Crystal & Space group & Method & Interband part of Im ε(ω) at a photon energy of 0.5 eV \\
\hline
PbAu$_{4}$Ag$_{4}$ & I4/mmm & ML-DFT (r2SCAN) & 94 \\